compound & space group & system & theory & remark & result \\
\hline
cesium lead plutonium selenide (Cs$_2$PbPuSe$_4$) & P2/m & - & ML-r2SCAN+rVV10 & - & shear elastic modulus 17.3 GPa \\
Ni2IrPd7 & I4/m & - & ML-HSE06 & - & predicted electronic band gap 0.00 eV \\
C12H22CdN4O14 & P-1 & interstitial Cd, in the growth that favours it most & ML-r2SCAN+rVV10 with HSE06 band edges & further charges may be stable & midgap formation energy 2.75 eV \\
non-crystalline Ti–Zr–Al–O (16.1 at.% Ti, 15.8 at.% Zr, 1.7 at.% Al and 66.4 at.% O) & - & - & ML-r2SCAN+rVV10 & a learned potential made the glass & Young's modulus 133 GPa \\
AlGaAs (Al fraction 0.1875)/In$_{0.4375}$Ga$_{0.5625}$As$_{0.0625}$P$_{0.9375}$, strained to GaAs (001) & - & - & ML-HSE06+SOC & this method failed a lab check & conduction band discontinuity ΔE$_c$ (positive if higher in In$_{0.4375}$Ga$_{0.5625}$As$_{0.0625}$P$_{0.9375}$) 0.04 eV \\
WSc2Zn & Fm-3m & - & ML-r²SCAN & - & shear elastic modulus 52 GPa \\
K5Na3S4O16 & R3c & interstitial Na & ML-r2SCAN with HSE06 band edges & further charges may be stable & trap level E$_t$ − E$_v$ (+/0) 6.06 eV \\
ScZnMg intermetallic & F-43m & (310) slab & ML-r²SCAN & - & γ$_{surf}$ 1.18 J/m² \\